Source of all values: a machine-learned model estimating the named method's output, not calculations or measurements. Some random noise has been added.

Entry for the H interstitial in the first coordination shell of one Na atom in place of a host Zn atom in zinc-blende ZnSe: ML-estimated HSE06 binding energy (energy released when two neutral defects form a neutral pair) = 3.0 eV.
Applied to the V_B defect and a single F interstitial side by side in BAs (F-43m), ML-estimated HSE06 gives the neutral-pair binding energy (positive when the pair is more stable than its separate neutral parts) as 3.3 eV.
In this work, the binding energy (neutral pair relative to its separate neutral parts, positive if bound) for the 1NN complex of La occupying one Ti site with one vanadium atom in place of a host Ti atom in TiO2 (P42/mnm) at the ML-estimated HSE06 level is 3.4 eV.
Method: ML-estimated HSE06; property: binding energy (energy released when two neutral defects form a neutral pair); structure: the nearest-neighbour pair of Ru at an interstitial site and P occupying one O site in wurtzite BeO; value: 5.9 eV.
For the association energy (energy released on pairing, with all species neutral) for the N_O substitutional defect with Co at an interstitial site as its nearest neighbour in quartz-type GeO2, the ML-estimated HSE06 value is 4.25 eV.
Using ML-estimated HSE06, we find that the binding energy (energy released when two neutral defects form a neutral pair) for the C_i defect immediately neighbouring one vanadium atom in place of a host Hf atom in hafnon, HfSiO4 is 5.08 eV.
Density functional theory with ML-estimated HSE06 puts the binding energy (cost of moving the two defects far apart, all species neutral) for the nearest-neighbour pair of the Ta_Ge substitutional defect and Ni at an interstitial site in rutile GeO2 at 0.22 eV.
Estimated neutral-pair binding energy (positive when the pair is more stable than its separate neutral parts) for Ta on the B sublattice directly beside a single Si atom replacing N in cubic BN (ML-estimated HSE06): about 3.72 eV.
If ML-estimated HSE06 is used for a single H adatom and a single Zn atom replacing W on neighbouring sites in monolayer WS2 (remark: all defects neutral), the resulting pair binding energy is about 2.6 eV.
Note that the ML-estimated HSE06 binding energy (cost of moving the two defects far apart, all species neutral) for the first-neighbour pair formed by C on the O sublattice and a single Ni interstitial in wurtzite BeO is 6.33 eV.
